Machine-learning estimates, not calculations

{"compound": "tetragonal TaRu (101)/trigonal Ta2C (0001)", "method": "ML-estimated r2SCAN+rVV10", "work of separation [J/m²]": 5.15}
{"compound": "Pa-3 PdAs2(110) on I-42d CuGaTe2(110)", "method": "ML-estimated r2SCAN+rVV10", "remark": "this method failed a lab check: work of separation", "work of separation [J/m²]": 1.12}
{"compound": "monoclinic PbTi3O7 (001)/trigonal MgBe2N2 (0001)", "method": "ML-estimated r2SCAN+rVV10", "work of separation [J/m²]": 1.19}
{"compound": "cubic Nb3Te (110)/cubic CsBr (110)", "method": "ML-estimated r2SCAN+rVV10", "remark": "this method failed a lab check: work of separation", "work of separation [J/m²]": 0.72}
{"compound": "rhombohedral AgScO2 (11-20)/tetragonal MgF2 (100)", "method": "ML-estimated r2SCAN+rVV10", "work of separation [J/m²]": 0.89}
{"compound": "rhombohedral PtTe (0001)/hexagonal BaTiSi3O9 (0001)", "method": "ML-estimated r2SCAN+rVV10", "remark": "this method failed a lab check: work of separation", "work of separation [J/m²]": 0.41}
{"compound": "cubic Rb2S (110)/cubic Rb2Se (110)", "method": "ML-estimated r2SCAN+rVV10", "work of separation [J/m²]": 0.61}
{"compound": "P63/mmc Ho(10-10) on Pm-3m AuZn(100)", "method": "ML-estimated r2SCAN+rVV10", "work of separation [J/m²]": 3.3}
{"compound": "Fd-3m HfW2(100) on Fd-3m Si(110)", "method": "ML-estimated r2SCAN+rVV10", "remark": "this method failed a lab check: work of separation", "work of separation [J/m²]": 4.46}
{"compound": "hexagonal Sc5Si3 (0001)/trigonal AgScSe2 (0001)", "method": "ML-estimated r2SCAN+rVV10", "remark": "this method failed a lab check: work of separation", "work of separation [J/m²]": 2.55}
{"compound": "cubic ScAl3 (110)/tetragonal Ta3B2 (100)", "method": "ML-estimated r2SCAN+rVV10", "work of separation [J/m²]": 3.56}
{"compound": "cubic TiCoSb (100)/tetragonal BiOBr (001)", "method": "ML-estimated r2SCAN+rVV10", "work of separation [J/m²]": 0.88}
{"compound": "cubic CuAu3 (111)/cubic V3Sb (100)", "method": "ML-estimated r2SCAN+rVV10", "work of separation [J/m²]": 2.93}
{"compound": "tetragonal Ti2N (210)/orthorhombic CuSbS2 (001)", "method": "ML-estimated r2SCAN+rVV10", "remark": "this method failed a lab check: work of separation", "work of separation [J/m²]": 3.46}
{"compound": "hexagonal YCu5 (10-10)/hexagonal Hf (10-10)", "method": "ML-estimated r2SCAN+rVV10", "work of separation [J/m²]": 3.8}
{"compound": "cubic HgPo (100)/orthorhombic FeAl3Si2 (001)", "method": "ML-estimated r2SCAN+rVV10", "work of separation [J/m²]": 1.69}